In addition, the ML-estimated Debye characteristic temperature of NbGeTi (Im-3m) is 405 K.
In addition, the ML-estimated Debye characteristic temperature of HSb2S is 178 K.
In addition, the ML-estimated Debye characteristic temperature of La3Ni2Te1.3B0.7N2.9 is 278 K.
In addition, the ML-estimated Debye characteristic temperature of Mo0.9F0.1Si2.067 is 744 K.